- niobium-germanium contact on boron phosphide (001): ML-r2SCAN with HSE06 band edges (remark: this method failed a lab check) Φ$_{Bn}$ 1.05 eV
- Ti$_{3}$Pd$_{5}$ contact on gallium nitride (000-1): ML-r2SCAN with HSE06 band edges (remark: this method failed a lab check) Φ$_{Bn}$ 0.92 eV
- PdSn$_{3}$ contact on zinc oxide (000-1): ML-r2SCAN with HSE06 band edges (remark: this method failed a lab check) Φ$_{Bn}$ 0.27 eV
- WB on InAs(001): ML-r2SCAN with HSE06 band edges (remark: this method failed a lab check) Φ$_{Bn}$ -0.38 eV
- trimolybdenum phosphide contact on InAlAs$_{2}$ (001): ML-r2SCAN with HSE06 band edges (remark: this method failed a lab check) Φ$_{Bn}$ 0.60 eV
- V5Si3 on ZnO(0001): ML-r2SCAN with HSE06 band edges (remark: this method failed a lab check) Φ$_{Bn}$ -0.67 eV
- VPt contact on α-Ga$_{2}$O$_{3}$ (0001): ML-r2SCAN with HSE06 band edges (remark: this method failed a lab check) Φ$_{Bn}$ 0.58 eV
- PtSn$_{2}$ contact on InGaAs$_{2}$ (001): ML-r2SCAN with HSE06 band edges (remark: this method failed a lab check) Φ$_{Bn}$ 0.04 eV